Machine-learned estimates follow: all values approximate what the named method would give, and none is a calculation or measurement. Some random noise has been added.

Evaluating the defect-pair binding energy (all species neutral, positive for attraction) for Si on the O sublattice as a nearest neighbour of N at a site normally held by O in HfZrO4 (Pc) with surrogate HSE06 gives 1.6 eV.
Estimated binding energy (drop in energy from two distant neutral defects to one neutral pair) for a complex of Sb substituting for Hf and the S-on-O substitution at nearest-neighbour separation in hafnon, HfSiO4 (surrogate HSE06): about 0.30 eV.
Applied to one vanadium atom in place of a host W atom with the W monovacancy as its nearest neighbour in monolayer WS2 (remark: all defects neutral), surrogate HSE06 gives the pairwise binding energy as about 0.2 eV.
According to surrogate HSE06, the pair binding energy for one Hf atom in place of a host C atom in the first coordination shell of the Cr interstitial in C (remark: all defects neutral) equals 3.03 eV.
If you need the defect-pair binding energy for one Zr atom in an interstitial position and one Sb atom in place of a host O atom in adjacent positions in the wurtzite ZnO lattice (remark: all defects neutral), surrogate HSE06 gives 2.2 eV.
The table lists the surrogate HSE06 pair binding energy for a single Ag interstitial and the Si-on-O substitution on neighbouring sites in bixbyite In2O3 (remark: all defects neutral) as 1.6 eV.
The surrogate HSE06 functional places the pair binding strength (energy by which the neutral pair lies below its separate neutral constituents) for Hf occupying one La site with a single Co interstitial as its nearest neighbour in hexagonal La2O3 at 1.4 eV.
System: a single P atom replacing O as a nearest neighbour of one P atom in place of a host O atom in Sc2O3; functional: surrogate HSE06; binding energy (separated minus paired, all defects neutral): 0.9 eV.
If surrogate HSE06 is used for a single O atom replacing N next to Nb occupying one B site in BN (F-43m), the resulting complex binding energy (sum of the two neutral formation energies minus that of the neutral pair) is 1.2 eV.
Based on surrogate HSE06, the pair binding energy (energy of the isolated neutral defects minus that of the neutral pair) for the Cl_i defect next to substitutional As on the P site in zinc-blende InP is estimated at 0.3 eV.
